Estimated by a model fitted to DFT

Fm-3m Ca(110) on Cmcm Ca3VN3(001) was studied in estimated r2SCAN+rVV10 (remark: this method failed a lab check: work of separation), where its W_sep equals 1.15 J/m².
Within estimated r2SCAN+rVV10, hexagonal Mg(0001)/L12 VRh3(100) is found to have a W_sep of 3.51 J/m².